Learned estimates of DFT results (not calculations).

Formula; Symmetry; Method; ⟨mh*⟩ [m0]
Ca2Ti2Cd2As2O13; Cc; ML-r²SCAN, averaged at 300 K, over all directions; 6